# Learned estimates of DFT results (not calculations)

[ML-r2SCAN with HSE06 band edges] K2B2SeS3 (C2), V_Se, optimal growth conditions for forming the defect (remark: further charges may be stable): defect formation energy of the -1 charge state for EF at the valence band edge = 5.28 eV
[ML-DFT (r2SCAN)] Sc3Co2Zn9 (Immm): imaginary part of the interband dielectric function at 0.75 eV = 61
[ML-DFT (r2SCAN)] OsV4Mo (F-43m): imaginary part of the interband dielectric function at 1.5 eV = 42.5
[ML-r2SCAN+rVV10 and r2SCAN] MnCdSe2 (R3m): elastic tensor component C33 = 79 GPa